Output of a DFT surrogate for possibly hypothetical materials (not simulated directly)

With ML-r2SCAN with hybrid band edges, we obtain for the Al$_{0.5}$Mg$_{0.5}$O$_{0.76}$N$_{0.33}$/4H-SiC interface (remark: a learned potential made the glass; this method failed a lab check) a conduction band offset (insulator relative to the semiconductor) of 0.02 eV.
With ML-DFT (r2SCAN), we obtain for melt-quenched amorphous GeSbSe (atomic ratio Ge:Sb:Se = 50:27:23) (remark: a learned potential made the glass) a static dielectric constant ε$_0$ of 27.8.
Calculations on As$_2$O$_5$ (space group C2/c) with ML-DFT (r2SCAN) yield a total (electronic + ionic) dielectric constant of 11.9.
With ML-r2SCAN+rVV10, we obtain for Fm-3m Co2MnSi(211) on Pnnm CaBr2(010) (remark: this method failed a lab check) a W$_{sep}$ of 0.68 J m-2.